crystal  symmetry  functional  bulk modulus (K) [GPa]
Pd6(SO6)(O2)  R-3  ML-DFT-r2SCAN  102